Approximate values: calculated results with some random noise added.

The table lists the approximate PBE0 metastable transition level above valence band (-1/-2) for an Al–Mg defect pair (AlZr–MgHf) in HfZrO4 (Pc, monoclinic, long-range-ordered alloy) (remark: the host may rearrange around Al_Zr–Mg_Hf(-1); Al_Zr–Mg_Hf can rearrange into a lower defect) as about 1.9 eV.
The table lists the approximate HSE06 migration barrier (in all three dimensions) for Br_i diffusion in 3C-SiC (q=-1) (remark: The final single points moved r2SCAN's barrier by -0.14 eV, so it depends on the k-points, or on which electronic state a run finds) as 1.08 eV.
We consider the LaCu2–InAs (001) interface (remark: this method failed its lab check), for which the approximate r2SCAN with HSE06 band edges electron barrier is -0.54 eV.
In the approximate HSE06 description of a C–Cu defect pair (C_O–Cu_i) in baddeleyite-type HfO2 (remark: the host may rearrange around C_O–Cu_i(+4); a level of C_O–Cu_i may be missing), the transition level above valence band (+4/0) is about 2.31 eV.
In the approximate r2SCAN description of a Se–Zn defect pair (SeSi–ZnSi) in Si, the lowest energy found relative to the nearest pair (charge 0, 5.45 Å apart) is 1.40 eV.
The approximate HSE06+SOC data give the shift of the electron barrier for the a-Ti0.50Si0.50/Si contact with Si-site In in the film (wide sample #6, site #10, neighbors 5 × Ti, 3 × Si) as about 0.01 eV.
Going by approximate HSE06+SOC, the electron barrier from the first layer into the second for Zn0.625Mg0.375S0.625Se0.375/Hg0.375Zn0.625S0.75Se0.1875Te0.0625 on GaAs(001) should be -1.0 eV.
Entry for an Al–Al defect pair (AlSi–AlSi) in HfSiO4 (I4_1/amd, tetragonal) (remark: the host may rearrange around Al_Si–Al_Si(+2); the host may rearrange around Al_Si–Al_Si(+1)): approximate PBE0 transition level above valence band (+2/+1) = about -0.15 eV.
Property: free energy of segregation to grain boundaries; system: Co alloyed with Tc (T = 400 K); approximate r2SCAN value: about -0.27 eV.
Approximate r2SCAN free energy of segregation to grain boundaries for Be in Ti at 500 K: about -0.3 eV.
With exchange and correlation described by approximate HSE06, the binding energy (positive if they attract) (between neutral defects) for a Zn–H defect pair (Zn_Si–H_i) in Si is 2.04 eV.
If approximate r2SCAN is used for a B–Hf defect pair (BSi–HfSi) in alpha-quartz SiO2 (P3_221, trigonal), the resulting transition level above valence band (0/-1) is about 1.48 eV.
